These calculated values have been blurred a little, so none is exact

Q: What does approximate HSE06 give for a Si dopant on a Ga site adjacent to a Cu dopant on a Ga site in gallium arsenide (GaAs)?
A: The (0/-1) thermodynamic transition level above the valence band edge is -0.13 eV.

Q: What does approximate HSE06 give for a Si dopant on a Ga site adjacent to a N dopant on an O site in indium gallium zinc oxide (InGaZnO4) in No. 10 (ordered alloy)?
A: The (+1/0) thermodynamic transition level above the valence band edge is 1.39 eV.

Task: estimate the approximate HSE06 result for Sc on Hf's site next to Sc on Hf's site in HfZrO4 in Pc (an ordered alloy) (remark: the host may rearrange around Sc_Hf–Sc_Hf(+1); the host may rearrange around Sc_Hf(+1)).
Answer: association energy (isolated defects minus complex) for Fermi level at the host's own trapped hole's level 0.93 eV

Task: estimate the approximate HSE06 result for the Cu interstitial adjacent to a Ba dopant on a Hf site in baddeleyite-type HfO2.
Answer: association energy (isolated defects minus complex) for Fermi level in the middle of the gap 0.94 eV